Compound, Symmetry, Case, Functional, Surface formation energy [J m-2]
Ca(BF4)F(010) surface, "C2/c, no. 15", -, ML-r²SCAN, 0.32
Ti2Al5Si(103) surface, "P-4m2, no. 115", -, ML-r²SCAN, 1.69
Mg2CON2(110) surface, "Pna21, no. 33", -, ML-r2SCAN+rVV10, 1.00
LiLaSnBi(112) surface, "P4/nmm, no. 129", -, ML-r2SCAN+rVV10, 0.81
TiIrCo2(310) surface, "P4/mmm, no. 123", -, ML-r²SCAN, 2.58
Li3MgS8, R-3, (21-31) surface, ML-r2SCAN+rVV10, 0.46
La5TmP6(131) surface, "C2/m, no. 12", -, ML-r2SCAN+rVV10, 0.86
Hf11N15(100) surface, "C2/m, no. 12", -, ML-r²SCAN, 1.40
Y6Sc2Al(100) surface, "P42/mnm, no. 136", -, ML-r²SCAN, 1.09
Re5Al6(110) surface, "I4/mmm, no. 139", -, ML-r²SCAN, 2.12
Ti9C6Sb2(10-10) surface, "P-31m, no. 162", -, ML-r²SCAN, 1.68
Tb12Ga5Sb3S30, Aea2, (100) surface, ML-r²SCAN, 0.61
SnMoO2S2(21-30) surface, "P3m1, no. 156", -, ML-r²SCAN, 1.29
VO (vanadium(II) oxide), "P-6m2, no. 187", (20-21) surface, ML-r²SCAN, 1.54
Zn8Ge4Sn4BiP15(1-11) surface, "P1, no. 1", -, ML-r²SCAN, 0.80
Fe3VN4(110) surface, "P-43m, no. 215", -, ML-GGA-PBEsol, 1.78
B6H16Ag2Cl4N2(100) surface, "P21/c, no. 14", -, ML-r2SCAN+rVV10, 0.17
KLiTl2Te4(512) surface, "Cmcm, no. 63", -, ML-r2SCAN+rVV10, 0.30
La5Rh15B4(101) surface, "P4/mmm, no. 123", -, ML-r²SCAN, 1.81
In31Th29O, P1, (100) surface, ML-r2SCAN+rVV10, 1.23
BiMo3Te3(001) surface, "Imma, no. 74", -, ML-r²SCAN, 0.08
Hf13Mo2(001) surface, "P4/mmm, no. 123", -, ML-r²SCAN, 1.69
HgZnTe2, I-42d, (110) surface, ML-r2SCAN+rVV10, 0.34
Rb2SrI4(5-4-13) surface, "R-3, no. 148", -, ML-r²SCAN, 0.13
SrLa5BiS7(100) surface, "P1, no. 1", -, ML-r²SCAN, 0.54
Pt2CuZn3(110) surface, "P4332, no. 212", -, ML-r²SCAN, 1.44
Sr4ScTa3O12(0001) surface, "P63/mmc, no. 194", -, ML-r²SCAN, 1.24
AgBiP2Se6(10-10) surface, "R-3, no. 148", -, ML-r²SCAN, 0.16
Cr2MnIrN(001) surface, "Pmm2, no. 25", -, ML-r²SCAN, 1.91
Sc2MoGa5(001) surface, "I4mm, no. 107", -, ML-r²SCAN, 1.25
Y2Pt2Zn15(0001) surface, "R-3m, no. 166", -, ML-r²SCAN, 1.28
Ba7Ca16HgBr48(12-30) surface, "P3, no. 143", -, ML-r²SCAN, 0.25